Machine-learning estimates, not calculations

[surrogate r2SCAN+rVV10] PtSn(10-10)/NaCl(110) interface (remark: this method failed a lab check: work of separation): work of separation = 0.54 J/m²